Surrogate-model predictions

Task: estimate the ML-estimated r²SCAN+rVV10 result for cubic Cu3Au(111) deposited on cubic KCl(100) (remark: this method failed a lab check: work of separation).
Answer: W_sep 0.37 J/m²

Task: estimate the ML-estimated r²SCAN+rVV10 result for P63/mmc Os(10-10) on I4/mmm SrGa4(112).
Answer: W_sep 3.32 J/m²

Q: What does ML-estimated r²SCAN+rVV10 give for Pnma LaYO3(110) on I-42d ZnSiAs2(100)?
A: The W_sep is 1.01 J/m².

Task: estimate the ML-estimated r²SCAN+rVV10 result for MAX-phase Ti2AlN(0001) deposited on orthorhombic Ag2BaSnS4(100) (remark: this method failed a lab check: work of separation).
Answer: W_sep 2.93 J/m²

Q: What does ML-estimated r²SCAN+rVV10 give for a film of Cu3Au(111) on B-terminated ZrB2(0001) (remark: this method has passed no lab check, and failed one on pairs that react)?
A: The W_sep is 3.55 J/m².

Task: estimate the ML-estimated r²SCAN+rVV10 result for wolframite InNbO4(010) deposited on rhombohedral Ge4As2Te7(0001).
Answer: W_sep 0.43 J/m²

Task: estimate the ML-estimated r²SCAN+rVV10 result for a film of Au(001) on MoN-terminated MoN(11−20) (remark: this method has passed no lab check, and failed one on pairs that react).
Answer: W_sep 2.56 J/m²

Q: What does ML-estimated r²SCAN+rVV10 give for Mo(110) on B-ended Mo2B(001) (CuAl2 structure) (remark: this method has passed no lab check, and failed one on pairs that react)?
A: The W_sep is 5.39 J/m².

Q: What does ML-estimated r²SCAN+rVV10 give for trigonal HfTe2(0001) deposited on PbFCl-type NdOCl(001) (remark: this method failed a lab check: work of separation)?
A: The W_sep is 0.22 J/m².

Q: What does ML-estimated r²SCAN+rVV10 give for 1T-PtTe2(0001) deposited on orthorhombic Zr2Se(010)?
A: The W_sep is 1.75 J/m².

Task: estimate the ML-estimated r²SCAN+rVV10 result for orthorhombic InPO4(011) deposited on trigonal La2O3(01-11).
Answer: W_sep 1.24 J/m²

Q: What does ML-estimated r²SCAN+rVV10 give for bcc Ta(110) deposited on orthorhombic MoO3(100) (remark: this method failed a lab check: work of separation)?
A: The W_sep is 3.9 J/m².

Task: estimate the ML-estimated r²SCAN+rVV10 result for D03 LaMg3(111) deposited on orthorhombic IrGe(101).
Answer: W_sep 3.03 J/m²

Task: estimate the ML-estimated r²SCAN+rVV10 result for bcc Ta(110) deposited on cubic FeRh(100).
Answer: W_sep 4.41 J/m²

Q: What does ML-estimated r²SCAN+rVV10 give for orthorhombic Pd7Se4(110) deposited on α-Ti3AlC2(0001)?
A: The W_sep is 4.31 J/m².

Task: estimate the ML-estimated r²SCAN+rVV10 result for I41/amd ScVO4(110) on R-3m BaGeF6(11-20).
Answer: W_sep 0.38 J/m²

Q: What does ML-estimated r²SCAN+rVV10 give for hexagonal Nb3Te4(10-10) deposited on orthorhombic GeS(001) (remark: this method failed a lab check: work of separation)?
A: The W_sep is 0.9 J/m².

Q: What does ML-estimated r²SCAN+rVV10 give for α-V3S(100) deposited on pyrite-type RuTe2(100) (remark: this method failed a lab check: work of separation)?
A: The W_sep is 2.27 J/m².

Task: estimate the ML-estimated r²SCAN+rVV10 result for hexagonal Sr(10-10) deposited on tetragonal Ca3BN3(110) (remark: this method failed a lab check: work of separation).
Answer: W_sep 0.76 J/m²

Task: estimate the ML-estimated r²SCAN+rVV10 result for trigonal Pr2O2S(01-11) deposited on tetragonal SnO(001).
Answer: W_sep 0.39 J/m²

Q: What does ML-estimated r²SCAN+rVV10 give for trigonal Ti2O(01-11) deposited on hexagonal ZrNi3(10-10)?
A: The W_sep is 4.01 J/m².

Q: What does ML-estimated r²SCAN+rVV10 give for orthorhombic W2C(101) deposited on A15 Cr3Si(110)?
A: The W_sep is 5.59 J/m².

Q: What does ML-estimated r²SCAN+rVV10 give for cubic Fe(110) deposited on PbFCl-type NdOCl(001) (remark: this method failed a lab check: work of separation)?
A: The W_sep is 0.64 J/m².

Q: What does ML-estimated r²SCAN+rVV10 give for orthorhombic Y3Ge5(010) deposited on orthorhombic CaBr2(010) (remark: this method failed a lab check: work of separation)?
A: The W_sep is 0.64 J/m².